Estimates, from a fitted model

For each compound: ML-estimated fundamental gap [eV]; ML-estimated high-frequency dielectric constant; ML-estimated thermal conductivity [W/(m K)]; ML-estimated modulus of elasticity [GPa]
LaMgAsO: 1.87 7.2 4.22 112
Li₃La₂B₃O₉: 6.31 3.27 2.49 118
BaClBiS₁.₉₈O₀.₀₂: 1.68 6.4 0.65 43.9
Nb7Te24I10: 0.58 10.9 1.17 33.1
RbNa8Ga2.82In0.18P6: 1.61 6.2 1.39 43.9
Tb3.98Dy0.02Te7: 0.50 13.4 9.3 78
Bi0.3Ga1.7O3: 3.64 4.08 2.98 162
Ru2As1.4P0.6O7 [C2/m]: 0.98 5.9 4.01 125
La₂In₀.₀₂₆₄Ga₀.₃₀₃₆SbS₅: 1.86 7.3 0.92 64
Sb₂BiAgSe₆: 0.73 16.6 0.54 38.7
Na₃Sb₀.₉₅As₀.₀₅ [#194]: 1.07 7.4 1.71 31.7
Rb₂NiSn₃S₈: 1.76 5.0 0.87 36.1
Mn3Cr6Ag4S14: 1.23 8.7 1.11 73
Se₀.₉S₀.₁: 1.96 8.0 1.08 25.1
Ag₅Hg₃As₃S₁₀: 2.08 7.1 0.306 35.8
RbPt2Se3: 1.37 7.8 1.83 31.6